Estimated by a model fitted to DFT

According to estimated r2SCAN+rVV10, Cmc21 WP2(111) on P-62m CaP(10-10) (remark: this method failed a lab check: work of separation) has a W_sep of 1.8 J m⁻².